Machine-learning estimates, not calculations

{"compound": "InBi(001) [P4/nmm]/HfN(100) [Fm-3m] stack", "method": "ML-predicted r2SCAN+rVV10", "work of separation [J/m²]": 1.14}
{"compound": "TiTe2(0001) [P-3m1]/YPt3(111) [Pm-3m] stack", "method": "ML-predicted r2SCAN+rVV10", "work of separation [J/m²]": 1.37}
{"compound": "TiN(100) [Fm-3m]/SrH2(100) [Pnma] stack", "method": "ML-predicted r2SCAN+rVV10", "remark": "this method failed a lab check: work of separation", "work of separation [J/m²]": 0.99}
{"compound": "SrTl(110) [Pm-3m]/Mn5Ge3(10-10) [P6_3/mcm] stack", "method": "ML-predicted r2SCAN+rVV10", "work of separation [J/m²]": 1.7}
{"compound": "Au(111) [Fm-3m]/ZrRu(111) [Pm-3m] stack", "method": "ML-predicted r2SCAN+rVV10", "work of separation [J/m²]": 3.38}
{"compound": "P63mc CdSe(0001)B on R-3m Bi2Te2S(0001)", "method": "ML-predicted r2SCAN+rVV10", "work of separation [J/m²]": 0.41}
{"compound": "In(101) [I4/mmm]/NiTe2(0001) [P-3m1] stack", "method": "ML-predicted r2SCAN+rVV10", "work of separation [J/m²]": 0.72}
{"compound": "ZrGe(001) [Pnma]/RbO(011) [Immm] stack", "method": "ML-predicted r2SCAN+rVV10", "remark": "this method failed a lab check: work of separation", "work of separation [J/m²]": 0.7}
{"compound": "R-3m PtCoO2(0001) on Pmc21 AlGaN2(100) [wurtzite (11-20)]", "method": "ML-predicted r2SCAN+rVV10", "remark": "this method failed a lab check: work of separation", "work of separation [J/m²]": 4.34}
{"compound": "Zr(10-10) [P6_3/mmc]/Ca2SiO4(110) [Pnma] stack", "method": "ML-predicted r2SCAN+rVV10", "remark": "this method failed a lab check: work of separation", "work of separation [J/m²]": 1.09}
{"compound": "Pb(111) on ZrSi(111) (FeB structure)", "method": "ML-predicted r2SCAN+rVV10", "remark": "this method has passed no lab check, and failed one on pairs that react", "work of separation [J/m²]": 1.41}
{"compound": "Ti2AlN(0001) [P6_3/mmc]/Mg4Nb2O9(0001) [P-3c1] stack", "method": "ML-predicted r2SCAN+rVV10", "remark": "this method failed a lab check: work of separation", "work of separation [J/m²]": 2.95}